Al3 Au1 (R-3m) | ML-r²SCAN | V/N 17.0 A^3/atom
Au1 P3 Pd4 Pm2 (P-4m2) | ML-r²SCAN | imaginary part of the interband dielectric function at 5 eV 7.27